Estimates for ideal, clean interfaces

Task: estimate the estimated r2SCAN+rVV10 result for a Ca (111)/BaO (110) stack (remark: this method failed a lab check: a work of adhesion's change between two substrates).
Answer: W_sep 1.1 J m⁻²

Q: What does estimated r2SCAN+rVV10 give for Pm-3m ZrRu(100) on Pmn21 Cu2HgSiSe4(010) (remark: this method failed a lab check: work of separation)?
A: The W_sep is 2.5 J m⁻².